Learned estimates of DFT results for known or invented materials (not first-principles results).

Q: What does ML-r²SCAN give for orthorhombic Hf$_{3}$O$_{3}$N$_{2}$ (space group Cmcm) (at 300 K)?
A: The phonon thermal conductivity of the isotopically pure crystal is 15.8 W/mK.

Q: What does ML-r²SCAN give for monoclinic CuTiTeO$_{5}$ (space group P2$_{1}$/c)?
A: The direction-averaged phonon thermal conductivity of the isotopically pure crystal at 300 K from the Boltzmann transport equation with r2SCAN is 4.1 W/mK.